ML estimates for materials that may not exist (not simulated directly)

formula	space group	functional	result
Ce3Al3Cu14Pd5	P4mm	ML-r²SCAN	AU 0.44
Ir2CoGa	P4/mmm	ML-r²SCAN	spin polarization at the Fermi level -53 %
Pd2AuCu9	Aem2	ML-r²SCAN	bare Drude plasma energy 6.79 eV
Ba2AuScO6	Fm-3m	ML-r²SCAN	strongest IR peak position 511 cm^-1
PrReOsSi2	I-4m2	ML-r²SCAN	elastic tensor component C44 80.0 GPa
ThCo2Zn2	I4/mmm	ML-r²SCAN	lightness in the CIE L*a*b* color space 81.3
LuCoGe3	I4mm	ML-r²SCAN	elastic tensor component C13 80 GPa
Hf4ZrSc4HgRh	Cmmm	ML-r²SCAN	elastic tensor component C33 139 GPa